Learned estimates of DFT results for possibly hypothetical materials (not simulated directly):

formula; symmetry; theory; effective mass of electrons in the (001) plane [m₀]
trigonal Ga₄Na₂O₇; P3̄1m, No. 162; ML-r²SCAN; 0.30